ML estimates for known or invented materials (not first-principles results)

Compound; Method; Remark; Density [g cm⁻³]
melt-quenched amorphous Zr0.36La0.36Hf0.28O1.82; ML-r²SCAN+rVV10; a learned potential made the glass; 6.81
melt-quenched amorphous Zr0.57B0.09P0.34; ML-DFT (r2SCAN); a learned potential made the glass; 5.74
melt-quenched amorphous In0.42Ba0.31W0.27O1.75; ML-r²SCAN+rVV10; a learned potential made the glass; 6.30
melt-quenched amorphous Ca0.48Y0.27B0.25O1.26; ML-r²SCAN+rVV10; a learned potential made the glass; 3.54
amorphous W44Sb4Te52; ML-r²SCAN+rVV10; a learned potential made the glass; 9.32
a-Ni0.43Co0.41B0.16; ML-DFT (r2SCAN); a learned potential made the glass; 8.52
amorphous Fe51B36P13; ML-DFT (r2SCAN); a learned potential made the glass; 6.36
a-Fe0.51Co0.18Cr0.06B0.25; ML-DFT (r2SCAN); a learned potential made the glass; 7.39
melt-quenched amorphous Zn0.93Ti0.05Si0.02O1.07; ML-r²SCAN+rVV10; a learned potential made the glass; 5.37
amorphous Mo67La33 oxide; ML-r²SCAN+rVV10; a learned potential made the glass; 5.42
melt-quenched amorphous Ge0.23Si0.14Te0.5Se0.13; ML-r²SCAN+rVV10; a learned potential made the glass; 4.77
melt-quenched amorphous Ge0.08As0.2B0.04Se0.68; ML-r²SCAN+rVV10; a learned potential made the glass; 4.20